Estimated by a model fitted to DFT

Lu_Si + V_Si complex, q = +3 in 3C-SiC was studied in surrogate r2SCAN, where its migration energy equals 5.7 eV.